Predictions of a model fitted to DFT for known or invented materials:

| Formula | Symmetry | Theory | Electron-phonon resistivity at 300 K [μΩ-cm] |
|---|---|---|---|
| SnNiSi3 | Pmn21 | ML-r2SCAN meta-GGA | 22.7 |
| Mo2Cu3Ga8 | I-43d | ML-r2SCAN meta-GGA | 40.8 |
| Pd4Pt5Bi | I4/mmm | ML-r2SCAN meta-GGA | 27.6 |
| Ni5CuSbSe2 | I4mm | ML-r2SCAN meta-GGA | 27.8 |
| La4In6Sb3H6S4 | P6_3/mmc | ML-r2SCAN meta-GGA | 77 |
| Ti22Ni3B2N13 | I4/mmm | ML-r2SCAN meta-GGA | 55 |
| LaBeCo3Rh | Pm | ML-GGA-PBEsol | 58 |
| Hf3Fe2Ir | P4/mmm | ML-GGA-PBEsol | 16.3 |
| MoP (molybdenum phosphide) | P-6m2 | ML-r2SCAN meta-GGA | 10.7 |
| Mg2PtIn | F-43m | ML-PBEsol + SOC | 9.6 |
| MnFe2Pt | R3m | ML-GGA-PBEsol | 18.5 |
| Sc4As3Se | P-3m1 | ML-GGA-PBEsol | 19.3 |